# A fitted model's guesses for known or invented materials (not first-principles results)

Formula & Symmetry & System & Method & Remark & Transition level ε(+/0) measured from the VBM [eV] \\
\hline
GeZrO4 & P21 & native germanium interstitial & ML-HSE06 & further charges may be stable & 3.85 \\